Surrogate-model predictions

At the ML-HSE06 hybrid DFT level, a complex of substitutional Ti on the Al site and substitutional Fe on the Al site in α-Al2O3 (remark: shallow levels aren't counted) shows a charge-state transition level (1+/0) referenced to the VBM of 3.55 eV.
At the ML-estimated HSE06 hybrid DFT level, a vacancy of Zr next to interstitial Be in monoclinic ZrO2 (space group P21/c) (remark: shallow levels aren't counted) shows a donor ionization energy (1+/0) of 3.87 eV.